Approximate values: calculated results with some random noise added.

Entry for monolayer LaOCl stacked on monolayer MoS₂: approximate r²SCAN+rVV10 with HSE06 band edges band offset CBM(LaOCl) − CBM(MoS₂) = about 2.22 eV.
Going by approximate HSE06+SOC, the change in electron Schottky barrier height for P_Si at the a-Ti₀.₅₀Si₀.₅₀/Si contact (plane 5, site 1, 4 Si neighbours, sample 11) should be about -0.59 eV.
The short answer is that the approximate HSE06 pair binding energy (energy cost of separating the pair) for Fermi energy at the valence band edge for Ti on Hf's site next to a vacancy of Hf in HfSiO4 (I41/amd) (remark: the host may rearrange around Ti_Hf–v_Hf(+2); the host may rearrange around v_Hf(+2)) is 0.43 eV.
Our approximate HSE06 estimate of the highest saddle-point energy for solute jumps for N migration by the vacancy mechanism in GaP (F-43m, zinc-blende, on P's site, paired with a vacancy of P, charge -1) is about 2.14 eV.
In this work, the band offset VBM(Cu₂CdGeTe₄) − VBM(SiSe₂) for a film of tetragonal Cu₂CdGeTe₄ (001) on orthorhombic SiSe₂ (010) at the approximate r²SCAN+rVV10 with HSE06 band edges level is 1.66 eV.
For Cd on Ga's site next to interstitial Li in wurtzite GaN (P63mc), the approximate HSE06 (0/+) thermodynamic transition level below the conduction band edge is about 3.49 eV.
If you need the ΦBp for the CoSi₂/Si (110) interface, with interfacial Sn (remark: this method failed its lab check), approximate r²SCAN with HSE06 band edges gives about 0.1 eV.
For Be in place of Ge or Si at the interface of Ge on Si(111) (1.95×10¹⁴ per cm²), the approximate r2SCAN relative energy when substituting for Ge in the bulk-like region of Ge (main interface site = 0) is about -0.13 eV.
Property: energy of segregation from the germanium interior to the interface; system: Al incorporated on Ge or Si sites at the boundary between the Ge layer and the underlying Si(110) (1.59·10¹⁴ at./cm²); approximate r2SCAN value: 0.0 eV.
Next is As substituting for Ge or Si at the Si₀.₇₅Ge₀.₂₅/Si(001) heterointerface (1.69·10¹⁴ at./cm²) (remark: the alloy is an ordered stand-in), where approximate HSE06 puts the partition energy ΔE_part (Si₀.₇₅Ge₀.₂₅ − Si) at about 0.01 eV.
For In incorporated on Ge or Si sites at the boundary between the Ge layer and the underlying Si(111) (1.95·10¹⁴ at./cm²), we find the approximate r2SCAN E(impurity in Ge) − E(impurity in Si) to be -0.45 eV.
Within approximate r²SCAN+rVV10 with HSE06 band edges, the band offset VBM(GeAsSe) − VBM(HfO₂) for Pnna GeAsSe(001) on P42/nmc HfO2(001) comes to 1.88 eV.
If you need the metastable (+/2+) thermodynamic transition level above the valence band edge for a H–H defect pair (Hᵢ–Hᵢ) in β-Si₃N₄ (P6₃/m), approximate r2SCAN gives about 2.50 eV.
Property: E_mig for 3D diffusion; system: Al migration by the interstitial mechanism in GaAs (F-43m, zinc-blende, charge +1); approximate HSE06 value: 1.6 eV.
For the band offset VBM(HfSe₂) − VBM(MoS₂) of a film of trigonal HfSe₂ (0001) on rhombohedral MoS₂ (0001), approximate r²SCAN+rVV10 with HSE06 band edges yields -0.32 eV.
The approximate HSE06 data give the pair binding energy (energy cost of separating the pair) for neutral pair from neutral constituents for Be on Ga's site next to Mg on Ga's site in β-Ga2O3 (C2/m) as about 0.7 eV.
With approximate r2SCAN, the E_mig for 3D diffusion for migration of the Pd_Nb–V_Nb pair in bcc Nb is 1.24 eV.
Checked the approximate r2SCAN E_mig for 3D diffusion for N migration by the vacancy mechanism in SrTiO3 (I4/mcm, tetragonal, on O's site, paired with a vacancy of O, charge +1) (remark: The test that the top is a first-order saddle didn't settle) and got about 1.63 eV.
